Machine-learning estimates, not calculations

film of In(101) on GaPO4(01−12) | ML-predicted r2SCAN+rVV10 (remark: this method failed a lab check: a work of adhesion's change between two substrates) | work of separation: 0.31 J m⁻²
Pt2Ge3(001) (Pnma)/Ru(10-10) (P6_3/mmc) | ML-predicted r2SCAN+rVV10 | work of separation: 3.5 J m⁻²